Surrogate-model predictions

{"compound": "Ag (111) [Fm-3m]/Bi (0001) [R-3m] junction", "method": "ML-estimated r²SCAN+rVV10", "work of separation [J/m²]": 0.97}
{"compound": "NbGe2 (10-10) [P6222]/CoAl (110) [Pm-3m] junction", "method": "ML-estimated r²SCAN+rVV10", "work of separation [J/m²]": 3.31}
{"compound": "IrGe4 (10-10) [P3121]/TiRe (100) [Pm-3m] junction", "method": "ML-estimated r²SCAN+rVV10", "work of separation [J/m²]": 4.16}
{"compound": "Zr3Al3C5 (0001) [P63/mmc]/MgCu2 (111) [Fd-3m] junction", "method": "ML-estimated r²SCAN+rVV10", "work of separation [J/m²]": 3}
{"compound": "Mo (100) [Im-3m]/ZrSiO4 (100) [I41/amd] junction", "method": "ML-estimated r²SCAN+rVV10", "remark": "this method failed a lab check: work of separation", "work of separation [J/m²]": 1.56}
{"compound": "diamond-type C (001)/Au (001) interface", "method": "ML-estimated r²SCAN+rVV10", "remark": "this method failed its lab check", "work of separation [J/m²]": 2.25}
{"compound": "NbC (100) [Fm-3m]/ZnTe (100) [F-43m] junction", "method": "ML-estimated r²SCAN+rVV10", "remark": "this method failed a lab check: work of separation", "work of separation [J/m²]": 0.91}
{"compound": "P63/mmc Hf3Al3C5(0001) on P-31c Ti3O(0001)", "method": "ML-estimated r²SCAN+rVV10", "work of separation [J/m²]": 3.25}